A fitted model's guesses for known or invented materials (not simulated directly):

N on O's site in Ge3O4 (P42/mbc) (in the growth that favours it most) was studied in ML-r2SCAN with HSE06 band edges (remark: further charges may be stable), where its formation energy (E_F = E_g/2) equals 0.9 eV. Within ML-r2SCAN with HSE06 band edges, As incorporated on the P sublattice in monoclinic YP5 (No. 11) (defect formation energy minimized over growth conditions) (remark: further charges may be stable) is found to have a formation energy (E_F = E_g/2) of 0.1 eV. B incorporated on the Si sublattice in wurtz-stannite Ag2CdSiS4 (defect formation energy minimized over growth conditions) was studied in ML-r2SCAN with HSE06 band edges (remark: further charges may be stable), where its formation energy (E_F = E_g/2) equals 0.4 eV. Lu on Ta's site in LuTaO4 (C2/c) was studied in an ML model of the study of a defect (r2SCAN, against HSE06's band edges, with one trapped carrier's self-interaction removed) (remark: further charges may be stable), where its defect formation energy for a midgap Fermi level, minimized over the allowed atomic chemical potentials equals 0.1 eV. Within ML-r2SCAN with HSE06 band edges, N incorporated on the S sublattice in orthorhombic Mg2CdS3 (No. 62) (defect formation energy minimized over growth conditions) (remark: further charges may be stable) is found to have a formation energy (E_F = E_g/2) of 2.6 eV. Within ML-r2SCAN with HSE06 band edges, the Bi self-interstitial in orthorhombic BiSbO2S (No. 62) (defect formation energy minimized over growth conditions) (remark: further charges may be stable) is found to have a formation energy (E_F = E_g/2) of 2.9 eV. Si vacancy in K4Si5O12 (I-4) (in the growth that favours it most) was studied in ML-r2SCAN with HSE06 band edges (remark: further charges may be stable), where its formation energy (E_F = E_g/2) equals 4.8 eV. Within ML-r2SCAN with HSE06 band edges, Au on Ga's site in Y3Ga5O12 (Ia-3d) (in the growth that favours it most) (remark: further charges may be stable) is found to have a formation energy (E_F = E_g/2) of 2.1 eV. H in an interstitial position in tetragonal CdBe4Te5 (No. 82) was studied in an ML model of the study of a defect (r2SCAN, against HSE06's band edges) (remark: further charges may be stable), where its defect formation energy for a midgap Fermi level, minimized over the allowed atomic chemical potentials equals 1.7 eV. Within ML-r2SCAN with HSE06 band edges, a vacant P site in hexagonal RbZnP (No. 194) (defect formation energy minimized over growth conditions) (remark: further charges may be stable) is found to have a formation energy (E_F = E_g/2) of 1.4 eV. The Cd self-interstitial in trigonal BaCd2As2 (No. 164) (defect formation energy minimized over growth conditions) was studied in ML-r2SCAN with HSE06 band edges (remark: further charges may be stable), where its formation energy (E_F = E_g/2) equals 1.4 eV. Within an ML model of the study of a defect (r2SCAN, against HSE06's band edges), Nb on Ti's site in TiSiO4 (Cmmm) (remark: further charges may be stable) is found to have a defect formation energy for a midgap Fermi level, minimized over the allowed atomic chemical potentials of -0.2 eV. Li incorporated on the Zn sublattice in cubic Zn4Se3S (No. 215) (defect formation energy minimized over growth conditions) was studied in ML-r2SCAN with HSE06 band edges (remark: further charges may be stable), where its formation energy (E_F = E_g/2) equals -0.1 eV. Within ML-r2SCAN+rVV10 with HSE06 band edges, Mo incorporated on the As sublattice in monoclinic As2SeS2 (No. 14) (defect formation energy minimized over growth conditions) (remark: further charges may be stable) is found to have a formation energy (E_F = E_g/2) of 2.9 eV. N on Sn's site in Ba3Sn2 (P43212) (in the growth that favours it most) was studied in ML-r2SCAN with HSE06 band edges (remark: further charges may be stable), where its formation energy (E_F = E_g/2) equals 2.3 eV. Within ML-r2SCAN with HSE06 band edges, Cl incorporated on the S sublattice in trigonal CaCu2S2 (No. 164) (defect formation energy minimized over growth conditions) (remark: further charges may be stable) is found to have a formation energy (E_F = E_g/2) of 1.7 eV. Interstitial Au in MgZnO2 (P3m1) was studied in an ML model of the study of a defect (r2SCAN, against HSE06's band edges, with one trapped carrier's self-interaction removed) (remark: further charges may be stable), where its defect formation energy for a midgap Fermi level, minimized over the allowed atomic chemical potentials equals 3.8 eV. Within an ML model of the study of a defect (r2SCAN+rVV10, against HSE06's band edges, with one trapped carrier's self-interaction removed), N incorporated on the Se sublattice in monoclinic Cd3Se2S (No. 9) (remark: further charges may be stable) is found to have a defect formation energy for a midgap Fermi level, minimized over the allowed atomic chemical potentials of 3.1 eV. A vacant Te site in tetragonal AgAlTe2 (No. 122) (defect formation energy minimized over growth conditions) was studied in ML-r2SCAN with HSE06 band edges (remark: further charges may be stable), where its formation energy (E_F = E_g/2) equals 2.2 eV. Zn incorporated on the Mg sublattice in orthorhombic MgSnAsP (No. 24) was studied in an ML model of the study of a defect (r2SCAN+rVV10, against HSE06's band edges) (remark: further charges may be stable), where its defect formation energy for a midgap Fermi level, minimized over the allowed atomic chemical potentials equals 0.1 eV. Antisite Sr on the Ca sublattice in monoclinic SrCa2(AsO4)2 (No. 14) (defect formation energy minimized over growth conditions) was studied in ML-r2SCAN with HSE06 band edges (remark: further charges may be stable), where its formation energy (E_F = E_g/2) equals 0.1 eV. A vacant Zr site in rhombohedral Cs2Zr4O9 (No. 166) (defect formation energy minimized over growth conditions) was studied in ML-r2SCAN with HSE06 band edges (remark: further charges may be stable), where its formation energy (E_F = E_g/2) equals 3.2 eV. Within ML-r2SCAN with HSE06 band edges, N incorporated on the O sublattice in tetragonal PbTiO3 (No. 87) (defect formation energy minimized over growth conditions) (remark: further charges may be stable) is found to have a formation energy (E_F = E_g/2) of 2.7 eV. Within ML-r2SCAN with HSE06 band edges, Fe incorporated on the S sublattice in rhombohedral GaAl3S6 (No. 148) (defect formation energy minimized over growth conditions) (remark: further charges may be stable) is found to have a formation energy (E_F = E_g/2) of 1.8 eV. Within ML-r2SCAN+rVV10 with HSE06 band edges, As vacancy in Ba3As4 (Fdd2) (in the growth that favours it most) (remark: further charges may be stable) is found to have a formation energy (E_F = E_g/2) of 0.9 eV. Zr incorporated on the Y sublattice in orthorhombic YVO4 (No. 63) (defect formation energy minimized over growth conditions) was studied in ML-r2SCAN with HSE06 band edges (remark: further charges may be stable), where its formation energy (E_F = E_g/2) equals -0.3 eV. Na in an interstitial position in monoclinic BaLaRhTiO6 (No. 11) was studied in an ML model of the study of a defect (r2SCAN, against HSE06's band edges, with one trapped carrier's self-interaction removed) (remark: further charges may be stable), where its defect formation energy for a midgap Fermi level, minimized over the allowed atomic chemical potentials equals 4.1 eV. Within ML-r2SCAN with HSE06 band edges, Li incorporated on the Ca sublattice in triclinic Ca2ZrTiSi2O10 (No. 2) (defect formation energy minimized over growth conditions) (remark: further charges may be stable) is found to have a formation energy (E_F = E_g/2) of 0.7 eV. Within ML-r2SCAN+rVV10 with HSE06 band edges, vanadium incorporated on the Sb sublattice in rhombohedral Sb2Te3 (No. 166) (defect formation energy minimized over growth conditions) (remark: further charges may be stable) is found to have a formation energy (E_F = E_g/2) of 0.1 eV. Within ML-r2SCAN with HSE06 band edges, a vacant As site in tetragonal SrBe2As2 (No. 139) (defect formation energy minimized over growth conditions) (remark: further charges may be stable) is found to have a formation energy (E_F = E_g/2) of 1.7 eV. Within ML-r2SCAN with HSE06 band edges, Cl on O's site in In3SbO6 (Cm) (in the growth that favours it most) (remark: further charges may be stable) is found to have a formation energy (E_F = E_g/2) of 1.1 eV. Within ML-r2SCAN+rVV10 with HSE06 band edges, Li incorporated on the Zn sublattice in cubic Mg3ZnTe4 (No. 215) (defect formation energy minimized over growth conditions) (remark: further charges may be stable) is found to have a formation energy (E_F = E_g/2) of 0.1 eV.